# Estimates from a network trained on simulations for materials that may not exist

According to ML-r2SCAN, v_Ca^{0} in tetragonal AgIrCaN (P4/nmm, No. 129) (Ca-rich) has a variation of the total magnetic moment of 0.00 μ_B. According to ML-r2SCAN, v_Fe^{0} in cubic Fe23B6 (Fm-3m, No. 225) (Fe-rich) has a variation of the total magnetic moment of -2.01 μ_B.